orthorhombic La<sub>2</sub>MgCo<sub>2</sub> (No. 71), (1 2 3) face; ML-RPBE; RPBE adsorption energy of Cl -2.34 eV
monoclinic Ca<sub>2</sub>LaTaO<sub>6</sub> (No. 7); ML-HSE06; formation energy -3.28 eV atom⁻¹
cubic RbBr(100) deposited on tetragonal Cu<sub>2</sub>ZnSiTe<sub>4</sub>(001); ML-r²SCAN+rVV10 with HSE06 band edges; valence band discontinuity ΔE<sub>v</sub> (positive if higher in RbBr) -2.80 eV
rhombohedral K<sub>7</sub>CaHSe<sub>9</sub>S (No. 160), (01-15) face, from the bulk band edges; ML-HSE06; valence band maximum below the vacuum level 4.49 eV
Hf<sub>3</sub>Ba/amorphous Al<sub>2</sub>O<sub>3</sub> interface; ML-r2SCAN (remark: a learned potential made the glass); work per unit area to separate the interface without relaxation 2.21 J/m²
BaMgGeS4 (Fdd2), C on S's site, in the growth that favours it most; ML-r²SCAN+rVV10 with HSE06 band edges (remark: further charges may be stable); defect formation energy E^f for a mid-gap Fermi level 4.54 eV
cubic CaO(100)/monoclinic BaTi<sub>2</sub>O<sub>5</sub>(10-1) stack; ML-r²SCAN+rVV10 (remark: this method failed a lab check); work of separation per unit area 1.08 J/m²
orthorhombic LaRu<sub>5</sub>Si<sub>2</sub> (No. 71); ML-r2SCAN; G 72 GPa
monoclinic Sc<sub>2</sub>Sn<sub>2</sub>O<sub>7</sub> (No. 14); ML-r2SCAN; average electron effective mass 0.47 mₑ
Hf2C (I4/mcm); ML-r2SCAN; predicted energy band gap 0.00 eV
amorphous Ge51Sb6Se24Te19; ML-r2SCAN (remark: a learned potential made the glass); total dielectric constant (electronic + ionic) 26.4
tetragonal Cs<sub>2</sub>KHg<sub>2</sub>Cl<sub>7</sub> (No. 139); ML-r²SCAN+rVV10; predicted energy band gap 0.96 eV
hexagonal HfMg<sub>2</sub>Zn<sub>3</sub> (No. 191), (20-21) face; ML-r2SCAN; E<sub>surf</sub> 1.26 J/m²
BaAl(BO3)F2 (P63/m); ML-r2SCAN; bulk elastic modulus 79 GPa
Cu2GeS3 (Cc), interstitial Mg; an ML model of the study of a defect (r²SCAN, against HSE06's band edges) (remark: further charges may be stable); formation energy of the defect with the Fermi level at mid-gap, under growth conditions that favour it 2.83 eV
Sc5PdCu4 (P4/mmm), (101) surface; ML-r2SCAN; E<sub>surf</sub> 1.56 J/m²
trigonal KSn<sub>2</sub>SbSe<sub>6</sub> (No. 162); ML-r²SCANh; ε<sub>∞</sub> 6.87
amorphous Mg39Ge24Al21P16 oxide; ML-r²SCAN+rVV10 (remark: a learned potential made the glass); density (d) 3.41 g cm⁻³
monoclinic LuMgCr<sub>2</sub>IO<sub>5</sub> (No. 5); an ML model of an optimally tuned hybrid with spin-orbit coupling; predicted energy band gap 3.57 eV
orthorhombic Ba<sub>3</sub>Ni<sub>4</sub>As<sub>4</sub> (No. 71), neutral vacant Ni site, Ni-rich growth conditions; ML-r2SCAN; energy of formation 0.17 eV
Te<sub>0.57</sub>Zr<sub>0.19</sub>Si<sub>0.19</sub>Zn<sub>0.05</sub>O<sub>1.95</sub> glass; ML-r²SCAN with HSE06's shift (remark: a learned potential made the glass; this method failed a lab check); predicted Tauc gap 3.83 eV
Im-3m W(110) on I41/amd NbBO4(110); ML-r²SCAN+rVV10 (remark: this method failed a lab check); work of separation per unit area 2.48 J/m²
orthorhombic Cs<sub>2</sub>VS<sub>5</sub>Cl (No. 42); ML-HSE06; predicted energy band gap 2.05 eV
CsGe3P3 (Pnma), Se on P's site, in the growth that favours it most; ML-r²SCAN+rVV10 with HSE06 band edges (remark: further charges may be stable); defect formation energy E^f for a mid-gap Fermi level 1.14 eV